# ML estimates for possibly hypothetical materials (not simulated directly)

According to an ML model of the study of a defect (r2SCAN, against HSE06's band edges), Si on B's site in BN (F-43m) (remark: further charges may be stable) has a defect's formation energy in mid-gap, under the growth that favours it of 2.85 eV.
At the ML-r2SCAN with HSE06 band edges level, the point defect Ta_Ga in yttrium gallium sulfide (Y3GaS6) (Cmc21, no. 36) (in the growth that favours it most) (remark: further charges may be stable) shows a formation energy with Fermi level in mid gap of 1.32 eV.
At the ML-r2SCAN with HSE06 band edges level, interstitial O in Gd2W3O12 (Pbcn) (in the growth that favours it most) (remark: further charges may be stable) shows a formation energy with Fermi level in mid gap of 2.19 eV.
According to an ML model of the study of a defect (r2SCAN, against HSE06's band edges), the point defect Al_Si in silicon carbide (SiC) (P63mc, no. 186) (remark: further charges may be stable) has a defect's formation energy in mid-gap, under the growth that favours it of 0.67 eV.